# Values estimated by a neural network (not simulated directly)

Compound & Symmetry & Theory & R(650 nm) [%] \\
\hline
ZrCo4Ag & F-43m & ML-r²SCAN & 62 \\
Zr$_{5}$TiIr$_{6}$ & No. 12 & ML-r²SCAN & 54 \\
Zr$_{6}$PdZn$_{5}$ & No. 66 & ML-r²SCAN & 56 \\
Mg$_{3}$Sc$_{3}$Tc$_{2}$Ag$_{3}$Sn$_{3}$ & No. 160 & ML-r²SCAN & 50 \\
Y$_{2}$Pt$_{4}$Zn$_{3}$Al & No. 115 & ML-r²SCAN & 66 \\
SrAg$_{5}$Ga$_{7}$ & No. 4 & ML-r²SCAN & 73 \\
CaScCo$_{6}$ & No. 123 & ML-r²SCAN & 61 \\
Nb$_{2}$NiTc & No. 123 & ML-r²SCAN & 60 \\